| Formula | Space group | Functional | Poisson's ratio |
|---|---|---|---|
| ScZr4TeSeN | I-42m, no. 121 | ML-r2SCAN meta-GGA | 0.28 |
| MgTaO3 | C2/m | ML-r2SCAN meta-GGA | 0.30 |
| YHf4MgC2 | P-6m2, no. 187 | ML-r2SCAN meta-GGA | 0.26 |
| V5Ge4H15Pb5C6O15 | P-1, no. 2 | ML-r2SCAN+rVV10 | 0.27 |